Predictions of a model fitted to DFT for materials that may not exist (not first-principles results):

HoOF (#180) by ML-DFT (r2SCAN) => effective mass of holes 2.7 m_e
MgNbGe2N5 (R3m) by ML-DFT (r2SCAN) => ΔH_f -0.5 eV per atom
K3NbSe4 (Pnma), Br on Se's site by ML-r²SCAN+rVV10 with HSE06 band edges (remark: further charges may be stable) => ε(+1/0) − E_v 1.8 eV
Y2Zn2Se5 (#12) by ML-r²SCAN+rVV10 => effective mass of holes 0.7 m_e